| Compound | Theory | Remark | Schottky barrier height for electrons [eV] |
|---|---|---|---|
| P63/mmc AuSn(0001)/P63/mmc WS2(0001) | ML-r2SCAN+rVV10 with HSE06 band edges | this method failed a lab check | 0.6 |